Output of a DFT surrogate for known or invented materials

MnAu6Al2 in C2/m was studied in ML-r2SCAN meta-GGA, where its ħω_p equals 5.47 eV.

Within ML-r2SCAN meta-GGA, Ba2FeIr3O12 in R-3m, #166 is found to have a ħω_p of 1.37 eV.

Sc2VGeC in P4/mmm was studied in ML-r2SCAN meta-GGA, where its ħω_p equals 2.49 eV.

Al16Cr7Co2Ru14 in Fm-3m was studied in ML-r2SCAN meta-GGA, where its ħω_p equals 2.56 eV.

La3Mg2Ni16P6 in C2/m, #12 was studied in ML-r2SCAN meta-GGA, where its ħω_p equals 2.13 eV.

Within ML-r2SCAN meta-GGA, Sr5Zn5Te in C2, #5 is found to have a ħω_p of 2.17 eV.

Within ML-r2SCAN meta-GGA, Ga2MgPt4As3 in P4mm, #99 is found to have a ħω_p of 4.33 eV.

Y3HfP4 in Cmmm, #65 was studied in ML-r2SCAN meta-GGA, where its ħω_p equals 4.20 eV.

Sc6As2S in C2/m was studied in ML-r2SCAN+rVV10, where its ħω_p equals 2.27 eV.

Within ML-r2SCAN meta-GGA, La12B4PdPt in P-62m is found to have a ħω_p of 1.86 eV.

Within ML-r2SCAN meta-GGA, ScFeCo2 in P4/mmm, #123 is found to have a ħω_p of 4.38 eV.

Within ML-r2SCAN meta-GGA, La4Au3In in P-3m1, #164 is found to have a ħω_p of 2.99 eV.

Within ML-r2SCAN+rVV10, Rb2Tl2Te2S in C2/m, #12 is found to have a ħω_p of 0.80 eV.

Within ML-r2SCAN meta-GGA, ErMg2S3 in P-3m1, #164 is found to have a ħω_p of 3.40 eV.

Within ML-r2SCAN meta-GGA, Y3Pt5Bi5 in R3m, #160 is found to have a ħω_p of 2.48 eV.

Within ML-r2SCAN meta-GGA, La3Hf5Zr7Rh3 in Pmmm is found to have a ħω_p of 2.92 eV.

Within ML-r2SCAN meta-GGA, Y2Ni2Pt5Zn in P4/mbm, #127 is found to have a ħω_p of 3.08 eV.

Within ML-r2SCAN meta-GGA, LiZn5F12 in Cmmm, #65 is found to have a ħω_p of 1.22 eV.

Ge7Ir2N3O13 in Imm2, #44 was studied in ML-r2SCAN meta-GGA, where its ħω_p equals 1.10 eV.

Ba7SrPt3 in Cm, #8 was studied in ML-r2SCAN+rVV10, where its ħω_p equals 1.72 eV.

YMgGa6 in P4/mmm, #123 was studied in ML-r2SCAN meta-GGA, where its ħω_p equals 6.72 eV.

Within ML-r2SCAN, from the Fermi surface, La2Mg4Zn6In in Cmce, #64 is found to have a directionally averaged Drude plasma energy of 3.22 eV.

Within ML-r2SCAN meta-GGA, Ti2CrSi2 in P4/mbm, #127 is found to have a ħω_p of 2.40 eV.

Within ML-r2SCAN meta-GGA, Ag4Ru3 in R-3m, #166 is found to have a ħω_p of 5.36 eV.